Compound  Theory  Remark  Electron barrier from the first layer into the second [eV]
BaHf₀.₇₅Ti₀.₂₅O₃–NaNbO₃ heterointerface on a (001) LaSc₀.₂₅In₀.₇₅O₃ substrate  an ML model of a dielectric-dependent hybrid + SOC  this method failed a lab check  -1.19
SrSnO₃–K₀.₅Ag₀.₅Nb₀.₇₅Sb₀.₂₅O₃ heterointerface on a (001) BaSn₀.₂₅Ti₀.₇₅O₃ substrate  an ML model of a dielectric-dependent hybrid + SOC  this method failed a lab check  -0.69
β-In₀.₂₅Ga₁.₇₅O₃–β-Al₁.₂₅Ga₀.₇₅O₃ heterointerface on a (2̄01) β-Ga₂O₃ substrate  an ML model of a dielectric-dependent hybrid + SOC  this method failed a lab check  1.06
PbHfO3/Ca0.5Pb0.5Hf0.75Ti0.25O3 on BiSc0.5In0.5O3(001)  an ML model of a dielectric-dependent hybrid + SOC  this method failed a lab check  0.13
KTaO3/LaScO3 on PrInO3(001)  an ML model of a dielectric-dependent hybrid + SOC  this method failed a lab check  2.48
Ba₀.₅Ca₀.₅Zr₀.₇₅Ge₀.₂₅O₃–La₀.₅Bi₀.₅LuO₃ heterointerface on a (001) Ba₀.₅Pb₀.₅Sn₀.₅Ti₀.₅O₃ substrate  an ML model of a dielectric-dependent hybrid + SOC  this method failed a lab check  -0.34
SrZr₀.₂₅Sn₀.₇₅O₃–Ba₀.₅Sr₀.₅ZrO₃ heterointerface on a (001) Ba₀.₅Ca₀.₅Hf₀.₇₅Ge₀.₂₅O₃ substrate  an ML model of a dielectric-dependent hybrid + SOC  this method failed a lab check  0.23
β-Al₀.₅In₀.₅GaO₃–β-AlIn₀.₂₅Ga₀.₇₅O₃ heterointerface on a (010) β-Ga₂O₃ substrate  an ML model of a dielectric-dependent hybrid + SOC  this method failed a lab check  0.75
Sr0.5Ca0.5Zr0.25Ti0.75O3/KTa0.5Sb0.5O3 on KTaO3(001)  an ML model of a dielectric-dependent hybrid + SOC  this method failed a lab check  0.63
NaTaO3/PbGeO3 on SrTiO3(001)  an ML model of a dielectric-dependent hybrid + SOC  this method failed a lab check  -2.41
LaSc₀.₅Y₀.₅O₃–K₀.₅Na₀.₅NbO₃ heterointerface on a (001) YLuO₃ substrate  an ML model of a dielectric-dependent hybrid + SOC  this method failed a lab check  -3.51
PbZr₀.₂₅Sn₀.₇₅O₃–SrZr₀.₂₅Ti₀.₇₅O₃ heterointerface on a (001) BiScO₃ substrate  an ML model of a dielectric-dependent hybrid + SOC  this method failed a lab check  -0.41
β-Al1.25Ga0.75O3/β-Al0.75In0.25GaO3 on β-Al0.75Ga1.25O3(−201)  an ML model of a dielectric-dependent hybrid + SOC  this method failed a lab check  -0.58
Sr₀.₅Pb₀.₅Zr₀.₇₅Ti₀.₂₅O₃–K₀.₅Ag₀.₅TaO₃ heterointerface on a (001) BaTiO₃ substrate  an ML model of a dielectric-dependent hybrid + SOC  this method failed a lab check  -0.70
LaScO₃–PbHf₀.₂₅Sn₀.₇₅O₃ heterointerface on a (001) LaScO₃ substrate  an ML model of a dielectric-dependent hybrid + SOC  this method failed a lab check  -2.17
LaAl₀.₇₅Sc₀.₂₅O₃–KTaO₃ heterointerface on a (001) Sr₀.₅Pb₀.₅TiO₃ substrate  an ML model of a dielectric-dependent hybrid + SOC  this method failed a lab check  -2.44